Surrogate-model predictions

When Na at a site normally held by Ga with an extra Cu atom between lattice sites as its nearest neighbour in wurtzite GaN is calculated with ML-estimated HSE06, the binding energy of the pair in charge state 0 is 2.29 eV. When N on O's site next to Zn on O's site in wurtzite ZnO is calculated with surrogate HSE06, the binding energy (positive if they attract) (between neutral defects) is 1.78 eV. When the Li interstitial with a single Al atom replacing Si as its nearest neighbour in 4H-SiC is calculated with ML-HSE06, the binding energy at E_F = the conduction band's bottom is 0.69 eV. We ran ML-estimated HSE06 on S at a site normally held by Si directly beside the Cr interstitial in silicon and found that its energy lowering upon pairing, S_Si(+1) + Cr_i(+1) → S_Si–Cr_i(+2) is 0.43 eV. When one Ga atom in place of a host Ge atom adjacent to a single As atom replacing Ge in rutile GeO2 in P42/mnm is calculated with surrogate HSE06, the complex binding energy, As_Ge(+1) + Ga_Ge(-1) → As_Ge–Ga_Ge(0) is 0.46 eV. We ran surrogate HSE06 on an O interstitial beside a Mn interstitial in anatase TiO2 and found that its binding energy evaluated at the conduction band's bottom is 0.43 eV. When the F interstitial and the C-on-F substitution on neighbouring sites in CaF2 in Fm-3m is calculated with estimated HSE06, the binding energy (positive if they attract) (C_F(+5) + F_i(-1) → C_F–F_i(+4)) is 4.34 eV. When Fe at a site normally held by Zr and the Be_Zr substitutional defect side by side in HfZrO4 in Pc (an ordered alloy) is calculated with ML-HSE06, the pair binding energy at total charge -2 is 0.39 eV. We ran surrogate HSE06 on the Ca-on-In substitution and Be at a site normally held by Ga on neighbouring sites in In0.5Ga0.5As, with In and Ga in alternate (001) planes (the real alloy is mostly random) and found that its Fermi-level-dependent binding energy at the conduction band's bottom is -0.29 eV. We ran surrogate HSE06 on the Fe_Si-Ga_Si pair in α-quartz SiO2 in P3221 and found that its charge-neutral pair binding energy is 1.02 eV. We ran surrogate HSE06 on the N interstitial as a nearest neighbour of N at an interstitial site in monoclinic HfO2 and found that its binding energy (positive if they attract) (N_i(-3) + N_i(-3) → N_i–N_i(-6)) is -1.05 eV. We ran estimated HSE06 on one S atom in place of a host As atom immediately neighbouring one Na atom in place of a host Ga atom in zinc-blende GaAs and found that its binding energy (positive if they attract) (Na_Ga(-2) + S_As(+1) → Na_Ga–S_As(-1)) is 1.25 eV.